Estimates for ideal, clean interfaces

YPt3 (110) (Pm-3m) with a Cr5B3 (101) (I4/mcm) overlayer was studied in estimated r2SCAN+rVV10, where its ideal work of separation equals 4.7 J m-2.

Within estimated r2SCAN+rVV10, Bi2O2Se (103) (I4/mmm) with a Co2MnAl (110) (Fm-3m) overlayer (remark: this method failed a lab check: work of separation) is found to have an ideal work of separation of 1.6 J m-2.

Mg (10-10) (P63/mmc) with a LaGa2 (10-11) (P6/mmm) overlayer was studied in estimated r2SCAN+rVV10, where its ideal work of separation equals 1.5 J m-2.

Cu3Ge (100) (Pmmn) with an AuSn (10-10) (P63/mmc) overlayer was studied in estimated r2SCAN+rVV10, where its ideal work of separation equals 1.6 J m-2.

Within estimated r2SCAN+rVV10, KMgF3 (110) with a Ru (0001) overlayer (remark: this method failed a lab check: a work of adhesion's change between two substrates) is found to have an ideal work of separation of 0.6 J m-2.

Within estimated r2SCAN+rVV10, Ca2V2O7 (001) (P-1) with a CuBr (110) (F-43m) overlayer is found to have an ideal work of separation of 0.3 J m-2.

Within estimated r2SCAN+rVV10, Sr (10-11) (P63/mmc) with a Co2AlSi2 (0001) (P-3m1) overlayer is found to have an ideal work of separation of 2.3 J m-2.

Within estimated r2SCAN+rVV10, SnO (001) (P4/nmm) with a CaO2 (001) (I4/mmm) overlayer is found to have an ideal work of separation of 0.8 J m-2.